Calculated results with some random noise added

At the approximate HSE level, the tantalum-vacancy pair (Ta(Zr)–V(O)) in monoclinic ZrO2 shows a binding energy (positive if they attract) (Ta_Zr(+1) + v_O(0) → Ta_Zr–v_O(+1)) of 0.19 eV.
At the approximate HSE level, the nitrogen-scandium pair (N(C)–Sc(Si)) in 4H-SiC shows a binding energy (positive if they attract) (Fermi level at mid-gap) of 1.72 eV.
According to approximate HSE, the aluminum-vacancy pair (Al(Ga)–V(O)) in beta-Ga2O3 (remark: Al_Ga–v_O(+2) has rearranged away from the named sites) has a transition level below conduction band (+2/0) of 1.29 eV.
At the approximate HSE level, the carbon-carbon pair (C(N)–C(N)) in hexagonal BN shows a binding energy (positive if they attract) (C_N(-1) + C_N(0) → C_N–C_N(-1)) of 0.46 eV.
At the approximate HSE level, the hafnium-magnesium pair (Hf(Al)–Mg(Al)) in alpha-Al2O3 in R-3c shows a binding energy (positive if they attract) (Hf_Al(-1) + Mg_Al(-1) → Hf_Al–Mg_Al(-2)) of -0.24 eV.
At the approximate HSE level, interstitial H next to interstitial O in monoclinic HfO2 in P21/c shows a transition level below conduction band (+2/+1) of 5.22 eV.
At the approximate HSE level, Sn on Si's site next to interstitial O in diamond cubic Si in Fd-3m shows a binding energy (positive if they attract) (Fermi level at the conduction band's bottom) of -0.1 eV.
According to approximate r²SCAN, interstitial tin (Sn(i)) diffusion in ZnO in P63mc (wurtzite, +4 charge state) (remark: r2SCAN's barrier changed by +0.32 eV from the smaller supercell to the larger, so it may not be converged in the cell's size; In r2SCAN another form that isn't compact lies up to 0.3 eV below the one that the barrier counts from) has a migration barrier (within the (0 0 1) plane) of 1.63 eV.
At the approximate HSE level, interstitial copper (Cu(i)) diffusion in MoS2 in P63/mmc (bulk 2H, +1 charge state) shows a migration barrier (within the (0 0 1) plane) of 0.36 eV.
At the approximate HSE level, interstitial chlorine (Cl(i)) diffusion in GeO2 in P3121 (α-quartz, +1 charge state) shows a migration barrier (along [0 0 1]) of 1.17 eV.
At the approximate HSE level, the carbon-scandium pair (C(O)–Sc(Hf)) in HfZrO4 in Pc (ordered alloy phase) shows a binding energy (positive if they attract) (Fermi level at the conduction band's bottom) of -0.82 eV.
According to approximate HSE, C on N's site next to C on Si's site in beta-Si3N4 in P63/m (remark: C_Si(-4) can rearrange into a lower defect; some electrons of C_Si(-4) may be the host's own; C_Si(-4) may not be converged) has a binding energy (positive if they attract) (Fermi level at the conduction band's bottom) of -0.74 eV.
At the approximate HSE level, the oxygen-oxygen pair (O(i)–O(i)) in low quartz (SiO2) shows a binding energy (positive if they attract) (O_i(-1) + O_i(-1) → O_i–O_i(-2)) of 0.52 eV.
According to approximate r²SCAN, interstitial hafnium (Hf(i)) diffusion in GaN in P63mc (wurtzite, +4 charge state) (remark: In r2SCAN a form with the displaced host atom further from the guest, or the host further rearranged, lies up to 0.2 eV below the lowest compact form) has a migration barrier (within the (0 0 1) plane) of 1.5 eV.
According to approximate HSE, the beryllium-carbon pair (Be(C)–C(i)) in cubic diamond (C) (remark: Be_C–C_i(+2) has rearranged away from the named sites) has a binding energy (positive if they attract) (Fermi level at the valence band's top) of 10.84 eV.
According to approximate HSE, a sulfur monovacancy (V(S)) in zincblende ZnS in F-43m has a transition level above valence band (-1/-2) of 3.22 eV.
At the approximate HSE level, the yttrium-zirconium pair (Y(Al)–Zr(Al)) in wurtzite AlN in P63mc shows a transition level above valence band (+1/0) of 3.79 eV.
At the approximate HSE level, the scandium-hydrogen pair (Sc(Ti)–H(i)) in tetragonal SrTiO3 (remark: sensitive to the host's soft mode; the perfect host can distort, which the reference lacks) shows a binding energy (positive if they attract) (Fermi level at the conduction band's bottom) of 0.03 eV.